Estimated by a model fitted to DFT

compound; theory; remark; work of separation [J/m²]
Ta2Si(112) [I4/mcm] on an Ag(110) [Fm-3m] substrate; surrogate r²SCAN+rVV10; -; 2.59
Fd-3m ZrW2(111) on P63mc ZnO(10-10); surrogate r²SCAN+rVV10; this method failed a lab check: work of separation; 2.94
Fe3Al2Si4(010) [Cmcm] on a RbGeI3(110) [Pm-3m] substrate; surrogate r²SCAN+rVV10; this method failed a lab check: work of separation; 1.17
Y5Si3(10-10) [P6_3/mcm] on a NbO(100) [Pm-3m] substrate; surrogate r²SCAN+rVV10; -; 2.97
Al(111) on top of baddeleyite-type HfO2(001); surrogate r²SCAN+rVV10; this method failed a lab check: a work of adhesion's change between two substrates; 1.28
Cu3Ge(100) [Pmmn] on a Mg(10-10) [P6_3/mmc] substrate; surrogate r²SCAN+rVV10; -; 1.86
Ti3Se4(10-10) [P6_3/m] on a Ta2N(10-10) [P-31m] substrate; surrogate r²SCAN+rVV10; -; 2.05
NbRh3(100) [Pm-3m] on a CuSe2(101) [Pnnm] substrate; surrogate r²SCAN+rVV10; -; 3.66
Ni(111) on LiGaO2(010) (β-NaFeO2 structure); surrogate r²SCAN+rVV10; this method failed a lab check: a work of adhesion's change between two substrates; 1.58
SrSiO3(100) [C2/c] on an InAs(110) [F-43m] substrate; surrogate r²SCAN+rVV10; -; 0.56
Ba2ZnBi2(010) [Ibam] on a BaTiF6(10-10) [R-3m] substrate; surrogate r²SCAN+rVV10; -; 0.42
KMgH3(110) [Pm-3m] on a BaSiF6(11-20) [R-3m] substrate; surrogate r²SCAN+rVV10; -; 0.41
Ta2AlC(0001) [P6_3/mmc] on a BaCO3(001) [Pnma] substrate; surrogate r²SCAN+rVV10; this method failed a lab check: work of separation; 0.6
Fm-3m Tl2PtCl6(111) on R3m InSe(0001); surrogate r²SCAN+rVV10; -; 0.26
Cu2SnTe3(010) [Imm2] on a GeTe(100) [Fm-3m] substrate; surrogate r²SCAN+rVV10; this method failed a lab check: work of separation; 0.45
B(11-20) [R-3m] on a ZrO2(100) [P4_2/nmc] substrate; surrogate r²SCAN+rVV10; -; 2.53
P4/mmm FePd(001) on P-6m2 NbN(10-12); surrogate r²SCAN+rVV10; -; 5
HoRh(110) [Pm-3m] on a NdCuS2(001) [P2_1/c] substrate; surrogate r²SCAN+rVV10; this method failed a lab check: work of separation; 1.83
Ti2N(110) [P4_2/mnm] on a LaCuO3(10-14) [R-3c] substrate; surrogate r²SCAN+rVV10; -; 6.23
As(0001) [R-3m] on a TiSi2(010) [Fddd] substrate; surrogate r²SCAN+rVV10; -; 0.88
P6/mmm VB2(10-12) on I-42d CuBSe2(110); surrogate r²SCAN+rVV10; this method failed a lab check: work of separation; 2.01
R-3m RbPrSe2(10-14) on Pnma Ca2Si(100); surrogate r²SCAN+rVV10; -; 0.89
Cu(100) [Fm-3m] on a Mo3Si(100) [Pm-3n] substrate; surrogate r²SCAN+rVV10; -; 3.88
Zr5Te4(100) [I4/m] on a CaGeN2(110) [I-42d] substrate; surrogate r²SCAN+rVV10; this method failed a lab check: work of separation; 0.73
ZrRu(110) [Pm-3m] on a Pt2Si(101) [I4/mmm] substrate; surrogate r²SCAN+rVV10; -; 3.53
Hf3Al3C5(0001) [P6_3/mmc] on an Y4C5(010) [Pbam] substrate; surrogate r²SCAN+rVV10; -; 2.71
Nb3Al2C(100) [P4_132] on a ZnP2(001) [P4_32_12] substrate; surrogate r²SCAN+rVV10; this method failed a lab check: work of separation; 2.14
Fm-3m Ni(100) on Pnma Mg2SiO4(010); surrogate r²SCAN+rVV10; this method failed a lab check: work of separation; 1.36
Sr2Nb5O9(001) [P4/mmm] on a LiGa(100) [Fd-3m] substrate; surrogate r²SCAN+rVV10; -; 1.72
P21/m TaS3(10-2) on Fm-3m Cu(111); surrogate r²SCAN+rVV10; -; 1.03
TaNi3(010) [Pmmn] on a CuTe(001) [Pmmn] substrate; surrogate r²SCAN+rVV10; -; 2.06
KBr(100) [Fm-3m] on a GdNbO4(110) [C2/c] substrate; surrogate r²SCAN+rVV10; -; 0.58